Machine-learning estimates, not calculations

When P63/mmc NbSe2(0001) on I4/mcm Zr2Ni(211) is calculated with ML-estimated r²SCAN+rVV10, the work of separation W_sep is 2.69 J m⁻². We ran ML-estimated r²SCAN+rVV10 on HfN(100)/AlSb(100) (remark: this method failed a lab check: work of separation) and found that its work of separation W_sep is 1.81 J m⁻². We ran ML-estimated r²SCAN+rVV10 on a film of Ga(010) on MoO₂(010) (tugarinovite structure) (remark: this method has passed no lab check, and failed one on pairs that react) and found that its work of separation W_sep is 1.36 J m⁻². When W₂C(101)/Th(100) is calculated with ML-estimated r²SCAN+rVV10, the work of separation W_sep is 3.94 J m⁻². When a film of Ir(001) on HfSiO₄(100) (zircon structure) is calculated with ML-estimated r²SCAN+rVV10 (remark: this method failed a lab check: a work of adhesion's change between two substrates), the work of separation W_sep is 1.12 J m⁻². When P4/nmm BaHI(001) on I4/mmm CaO2(001) is calculated with ML-estimated r²SCAN+rVV10, the work of separation W_sep is 0.22 J m⁻². We ran ML-estimated r²SCAN+rVV10 on YMg(110)/ZnSe₂(110) (remark: this method failed a lab check: work of separation) and found that its work of separation W_sep is 3.3 J m⁻². When Pm-3m HoTl(100) on P-62m Pd2Si(11-21) is calculated with ML-estimated r²SCAN+rVV10, the work of separation W_sep is 3.18 J m⁻². When TaIr₃(111)/Pd₂Si(0001) is calculated with ML-estimated r²SCAN+rVV10, the work of separation W_sep is 4.01 J m⁻². When Al(100)/ThTe(111) is calculated with ML-estimated r²SCAN+rVV10, the work of separation W_sep is 2 J m⁻². When Fm-3m CoSi2(110) on R-3c LaAlO3(01-12) is calculated with ML-estimated r²SCAN+rVV10 (remark: this method failed a lab check: work of separation), the work of separation W_sep is 1.5 J m⁻². We ran ML-estimated r²SCAN+rVV10 on LuS(100)/zinc-blende BN(110) (remark: this method failed a lab check: work of separation) and found that its work of separation W_sep is 1.62 J m⁻². When SrTl(110)/Sc₂C(0001) is calculated with ML-estimated r²SCAN+rVV10, the work of separation W_sep is 1.75 J m⁻². We ran ML-estimated r²SCAN+rVV10 on Fm-3m Rh2P(111) on P63/mmc Pm(0001) and found that its work of separation W_sep is 3.23 J m⁻². We ran ML-estimated r²SCAN+rVV10 on Fm-3m Al(100) on R-3m RbLuS2(0001) (remark: this method failed a lab check: work of separation) and found that its work of separation W_sep is 0.29 J m⁻². We ran ML-estimated r²SCAN+rVV10 on a film of Ir(001) on HfO₂(100) (polar orthorhombic hafnia structure) (remark: this method failed a lab check: a work of adhesion's change between two substrates) and found that its work of separation W_sep is 1.98 J m⁻². We ran ML-estimated r²SCAN+rVV10 on Fe(110) on MoC(10−11) (tungsten carbide structure) (remark: this method has passed no lab check, and failed one on pairs that react) and found that its work of separation W_sep is 4.35 J m⁻². When Al(111)/Ba₂PbO₄(112) is calculated with ML-estimated r²SCAN+rVV10 (remark: this method failed a lab check: work of separation), the work of separation W_sep is 2.7 J m⁻². We ran ML-estimated r²SCAN+rVV10 on P6/mmm YB2(10-10) on Pnma SnSe(100) (remark: this method failed a lab check: work of separation) and found that its work of separation W_sep is 1.86 J m⁻². We ran ML-estimated r²SCAN+rVV10 on Pd(100)/LiRhO₂(101̄4) (remark: this method failed a lab check: work of separation) and found that its work of separation W_sep is 1.89 J m⁻². When Ni₂Si(001)/Re(0001) is calculated with ML-estimated r²SCAN+rVV10, the work of separation W_sep is 4.69 J m⁻². We ran ML-estimated r²SCAN+rVV10 on BaCu₂O₂(001)/K₂MgH₄(001) and found that its work of separation W_sep is 1.18 J m⁻². We ran ML-estimated r²SCAN+rVV10 on Ta₄N₅(001)/RuSb₂(010) (remark: this method failed a lab check: work of separation) and found that its work of separation W_sep is 1.37 J m⁻². We ran ML-estimated r²SCAN+rVV10 on Co₂FeSi(111)/Bi₂Se₃(0001) (remark: this method failed a lab check: work of separation) and found that its work of separation W_sep is 1.52 J m⁻².